Compound & Space group & Functional & Result \\
\hline
Sc3Ge4Zn2 & Amm2 & ML-r²SCAN & interband ε$_2$ at 0.75 eV 41 \\
CdBFe$_2$O$_5$ & Pmma & ML-r2SCAN+U & energy of the next same-spin conduction band above the lowest conduction band 0.3 eV \\